Surrogate-model predictions for real and hypothetical materials (not calculations).

ML-r2SCAN+rVV10 gives amorphous SnO2–In2O3–Al2O3 (83.7 mol% SnO2, 11 mol% In2O3, 5.2 mol% Al2O3) (remark: a learned potential made the glass) an average bond distance of 2.067 Å.
ML-r2SCAN+rVV10 predicts that amorphous In36Ga37Sn27 oxide (remark: a learned potential made the glass) has an average bond distance of 2.047 Å.